Machine-learning estimates, not calculations

| compound | theory | remark | work of separation [J/m^2] |
|---|---|---|---|
| monoclinic CoGe(001) grown on cubic AlP(110) | ML-predicted r2SCAN+rVV10 | this method failed a lab check: work of separation | 2.13 |